Neural-network predictions (not calculations):

Calculations on N on S's site in RbKVSe2S [C2/m] with ML-r2SCAN+rVV10 with HSE06 band edges (remark: further charges may be stable) yield a (0/-1) charge transition level above the VBM of 1.30 eV. With ML-HSE06 hybrid DFT, we obtain for substitutional vanadium on the aluminum site in BABF (BaAl(BO₃)F₂) [P6̄2c, #190] (remark: further charges may be stable) a (0/-1) charge transition level above the VBM of 5.73 eV. Calculations on Mg_Al in Al₂MgSe₄ [R3̄m, #166] with ML-HSE06 hybrid DFT (remark: further charges may be stable) yield a (0/-1) charge transition level above the VBM of 0.34 eV. Calculations on N on S's site in K2Au2SnS4 [P-1] with ML-HSE06 hybrid DFT (remark: further charges may be stable) yield a (0/-1) charge transition level above the VBM of 1.59 eV. With ML-r2SCAN with HSE06 band edges, we obtain for Nb_Zr in orthorhombic zirconium tungsten phosphate (remark: further charges may be stable) a (0/-1) charge transition level above the VBM of 4.71 eV. With ML-HSE06 hybrid DFT, we obtain for Mo vacancy in RbGaMo2O8 [C2/m] (remark: further charges may be stable) a (0/-1) charge transition level above the VBM of 3.68 eV. Calculations on Mg_In in orthorhombic silver indium sulfide with ML-r2SCAN with HSE06 band edges (remark: further charges may be stable) yield a (0/-1) charge transition level above the VBM of 0.10 eV. Calculations on Ge_Si in MgAg₂SiTe₄ [I4̄2m, #121] with ML-HSE06 hybrid DFT (remark: further charges may be stable) yield a (0/-1) charge transition level above the VBM of 1.22 eV. With ML-HSE06 hybrid DFT, we obtain for N_S in beryllium sulfide (BeS) [F4̄3m, #216] (remark: further charges may be stable) a (0/-1) charge transition level above the VBM of 0.40 eV. Calculations on Sc on Se's site in YSc3Hf5Ge8Se24 [Cm] with ML-r2SCAN with HSE06 band edges (remark: further charges may be stable) yield a (0/-1) charge transition level above the VBM of 0.92 eV. With ML-HSE06 hybrid DFT, we obtain for Mg_In in In₂Sr₃P₄ [Pnnm, #58] (remark: further charges may be stable) a (0/-1) charge transition level above the VBM of 0.02 eV. Calculations on O vacancy in Ba2TiO4 [Pbam] with ML-r2SCAN with HSE06 band edges (remark: further charges may be stable) yield a (0/-1) charge transition level above the VBM of 3.84 eV. With ML-HSE06 hybrid DFT, we obtain for Cr_Zn in Zn₂TeSe [I4̄2d, #122] (remark: further charges may be stable) a (0/-1) charge transition level above the VBM of 1.61 eV. With ML-DD-RSH-CAM, we obtain for P_Se in InHgPSe [R3m, #160] (remark: further charges may be stable) a (0/-1) charge transition level above the VBM of 0.09 eV. With ML-DD-RSH-CAM, we obtain for Hᵢ in Ba₃Nb₂O₁₈P₄ [P1̄, #2] (remark: further charges may be stable) a (0/-1) charge transition level above the VBM of 6.08 eV. With ML-r2SCAN with HSE06 band edges, we obtain for F_O in RuZrO₄ [Cmmm, #65] (remark: further charges may be stable) a (0/-1) charge transition level above the VBM of 1.92 eV. With ML-r2SCAN+rVV10 with HSE06 band edges, we obtain for C_Se in tungsten sulfoselenide (WSeS) [P3̄m1, #164] (remark: further charges may be stable) a (0/-1) charge transition level above the VBM of 0.46 eV. Calculations on Se on Cl's site in TaI2Cl2 [Immm] with ML-r2SCAN+rVV10 with HSE06 band edges (remark: further charges may be stable) yield a (0/-1) charge transition level above the VBM of 1.15 eV. With ML-r2SCAN with HSE06 band edges, we obtain for La_S in V₂MgLa₂₁As₇S₄₆ [P4₂/mnm, #136] (remark: further charges may be stable) a (0/-1) charge transition level above the VBM of 1.51 eV. Calculations on Cl_O in SiO₃ [C2/c, #15] with ML-r2SCAN with HSE06 band edges (remark: further charges may be stable) yield a (0/-1) charge transition level above the VBM of 3.60 eV. Calculations on N_Ge in germanium diselenide (GeSe₂) [Fdd2, #43] with ML-HSE06 hybrid DFT (remark: further charges may be stable) yield a (0/-1) charge transition level above the VBM of 1.26 eV. Calculations on Li_Hg in ZnHgSe₂ [Pna2₁, #33] with ML-r2SCAN+rVV10 with HSE06 band edges (remark: further charges may be stable) yield a (0/-1) charge transition level above the VBM of 0.02 eV. Calculations on interstitial H in TiSiO4 [F-43m] with ML-r2SCAN with HSE06 band edges (remark: further charges may be stable) yield a (0/-1) charge transition level above the VBM of 5.00 eV. Calculations on N_O in Al₂CaGe₂O₈ [P1̄, #2] with ML-r2SCAN with HSE06 band edges (remark: further charges may be stable) yield a (0/-1) charge transition level above the VBM of 3.15 eV.